Values estimated by a neural network for known or invented materials.

an ML model of a learned potential predicts that amorphous Se51Mg34Y15 oxide has a ρ of 3.79 g/cm³.
ML-DFT (r2SCAN) predicts that a (110) slab of LiPtAl<sub>2</sub> (space group #225) has a vacuum work function of 3.99 eV.